formula, symmetry, system, theory, remark, result
magnesium molybdate (MgMoO4), P2/c, Li_{Mg} defect, ML-r2SCAN with HSE06 band edges, further charges may be stable, (0/−) CTL above the VBM 0.99 eV
tin dioxide (SnO2), P3121, "neutral V_{O} defect, O-rich", ML-r²SCAN, -, formation energy E_f 2.82 eV
amorphous Si81Th19 oxide, -, -, ML-r²SCAN, a learned potential made the glass, formation energy -3.02 eV/atom
NaPrP2S6, P21/c, -, ML-GW (G0W0 from r2SCAN), 4f levels left out, estimated bandgap 4.47 eV